Estimated by a model fitted to DFT

Within ML-predicted r²SCAN+rVV10, NaLuS₂ (0001) grown on Si (111) is found to have an interface separation energy of 0.6 J/m².
Within ML-predicted r²SCAN+rVV10, R-3m RbLuS2(0001) on Pm-3m ScF3(110) is found to have an interface separation energy of 0.3 J/m².